Machine-learning estimates, not calculations

zinc-blende ZnTe, O in place of one Te atom beside a Cl_Te substitution by ML-estimated HSE06 -> binding energy of the complex formed via Cl_Te(-1) + O_Te(0) → Cl_Te–O_Te(-1) 0.36 eV
baddeleyite-type HfO2, Ta at a site normally held by Hf immediately neighbouring P occupying one Hf site by ML-estimated HSE06 -> complex binding energy, P_Hf(-1) + Ta_Hf(0) → P_Hf–Ta_Hf(-1) 0.25 eV
alpha-quartz GeO2 (P3121), 1NN complex of a vacancy left by a missing O atom with the Mn_i defect by ML-predicted HSE06 (remark: shallow levels aren't counted) -> CBM-referenced depth of ε(+1/0) 1.11 eV
alpha-Al2O3, Li_Al substitution next to an Al vacancy by surrogate HSE06 -> binding energy (positive if they attract) (Li_Al(-2) + v_Al(-3) → Li_Al–v_Al(-5)) -1.96 eV